formula; space group; case; method; remark; result
AsC3V4 (10-12) surface; P63/mmc; -; ML-r2SCAN meta-GGA; -; vacuum work function 3.9 eV
Ni5Sn2V; Amm2; -; ML-r2SCAN meta-GGA; -; shear modulus 62 GPa
Fe3Cd/a-Al2O3 interface; -; -; ML-r2SCAN meta-GGA; a learned potential made the glass; work of separation with slabs frozen at the interface geometry 0.7 J m-2
amorphous Ge34Si9Sb40Se17; -; -; ML-HSE06 hybrid DFT; a learned potential made the glass; estimated electronic gap not counting tail states 1.3 eV
Sr4Ca6Ru5O20; P3; -; ML-r2SCAN+rVV10; -; bulk elastic modulus 131 GPa
barium metaniobate (110) surface; Pbam; from the bulk band edges; ML-HSE06 hybrid DFT; -; ionization potential 6.0 eV
amorphous Si44W29Ir22Co5; -; -; ML-r2SCAN meta-GGA; a learned potential made the glass; energy of formation ΔEf -0.1 eV/atom
In0.6875Al0.3125As0.3125P0.6875–Hg0.0625Zn0.9375Se0.375Te0.625 heterointerface, strained to Zn0.4375Cd0.5625Se (001); -; -; ML-HSE06 + spin-orbit coupling; this method failed a lab check; conduction band discontinuity ΔEc (positive if higher in Hg0.0625Zn0.9375Se0.375Te0.625) 0.3 eV
AuClMgTe; Pmc21; -; ML-HSEsol; -; static dielectric constant ε0 7
cubic perovskite strontium metasilicate; -; Co incorporated on the Sr sublattice (Co(Sr)); ML-HSE06 hybrid DFT; further charges may be stable; trap level Et − Ev (0/-) 4.1 eV
Cs2H6Pd; Fm-3m; -; ML-r2SCANh; -; formation energy from the elements -0.3 eV/atom
amorphous Y2O3-La2O3 (molar ratio 59:41); -; -; ML-r2SCAN with HSE06's shift; "a learned potential made the glass; this method failed a lab check"; estimated band gap energy by the Tauc method 5.1 eV
amorphous Cu43Ta42Ir10Pt5; -; -; ML-r2SCAN meta-GGA; a learned potential made the glass; volumetric mass density 14.6 g/cm3
double perovskite barium dysprosium niobate (111) surface; -; -; ML-r2SCAN meta-GGA; -; γ_surf 1.6 J m-2
GaMg5NbO12V3; P21/c; evaluated at temperature T = 300 K; ML-r2SCAN meta-GGA; -; isotopically pure lattice thermal conductivity 11 W/(m K)
calcium indate; Fd-3m; -; ML-TASK; -; estimated energy gap 3.8 eV
magnesium tin nitride; I-42d; missing Sn atom (v(Sn)); ML-HSE06 hybrid DFT; further charges may be stable; trap level Et − Ev (+/0) 1.9 eV
C6H2O2N4Te9S2; C2; -; ML-HSE06+D3; -; estimated energy gap 1.1 eV
1L-BiOCl/VN(100) interface; -; -; ML-r2SCAN+rVV10 with HSE06 band edges; this method failed a lab check; Schottky barrier to the conduction band -0.4 eV
BiK2LaS4; P2/m; -; ML-r2SCAN+rVV10; -; hole effective mass 1.2 mₑ
As6BaGeLi2O19; P21; neutral missing O atom (v(O)), O-rich chemical potentials; ML-r2SCAN meta-GGA; -; formation enthalpy 1.6 eV
amorphous SiO2–Na2O–GeO2–MgO (53 mol% SiO2, 20.5 mol% Na2O, 16.9 mol% GeO2, 9.6 mol% MgO); -; -; ML-r2SCAN+rVV10; a learned potential made the glass; elastic modulus (E) 56 GPa
O19Ta6Te2; P63/m; F incorporated on the O sublattice (F(O)), optimal growth conditions for forming the defect; ML-r2SCAN+rVV10 with HSE06 band edges; further charges may be stable; formation energy (EF = Eg/2) 0.0 eV
BaF6NaRh; P312; -; ML-DD-r2SCANH; -; estimated energy gap 7.5 eV